{"formula": "YThCo4B4", "sg": "P4/mmm", "case": "(001) surface", "xc": "ML-DFT (r2SCAN)", "surface formation energy [J/m^2]": 1.93}
{"formula": "Cd4SnSe2S3", "sg": "No. 119", "case": "(118) slab", "xc": "ML-DFT (r2SCAN)", "surface formation energy [J/m^2]": 0.35}
{"formula": "Mg3CuAu2", "sg": "No. 65", "case": "(131) slab", "xc": "ML-DFT (r2SCAN)", "surface formation energy [J/m^2]": 0.98}
{"formula": "Pt9ZnGa17", "sg": "No. 119", "case": "(101) slab", "xc": "ML-DFT (r2SCAN)", "surface formation energy [J/m^2]": 1.03}